Estimated by a model fitted to DFT

We ran ML-estimated r2SCAN+rVV10 on Pm-3m HoTl(110) on Fd-3m YIr2(110) and found that its work of separation is 3.58 J/m^2.
We ran ML-estimated r2SCAN+rVV10 on the cubic SrF2 (110)/cubic Rb2Se (110) interface and found that its work of separation is 0.61 J/m^2.